Estimates, from a fitted model

For each compound: ML-estimated highest Raman-active frequency [cm⁻¹]; ML-estimated energy of formation [eV/at.]; ML-estimated Debye temperature Θ_D [K]; ML-estimated room-temperature thermal conductivity [W/(m K)]
Cs3B6NdO12: 1551 -2.76 290 1.61
Ca11Si2N10: 906 -1.18 480 2.95
Cr2LiK3O8: 965 -2.08 310 1.76
SbS: 302 -0.27 200 1.44
TiSeO4: 936 -2.05 360 1.81
As2Rh3: 300 -0.51 310 10.2
Ag2ZnGeSe4: 273 -0.39 200 0.59
Ca0.06Eu0.94B6: 1263 -0.55 630 18.8